Estimates, from a fitted model

# ML-estimated specific resistance [μΩ cm]; ML-estimated highest phonon frequency [cm⁻¹]
Li(OsO3)2: 198, 760
Mn5GeCu2: 141, 296
Nb2S: 120, 384
NdFeGe3 (P63/mmc, #194): 87, 291
TaRh2: 88, 252
dihafnium nitride: 58, 514
Ba7Ge2: 303, 116
Co17S15: 81, 370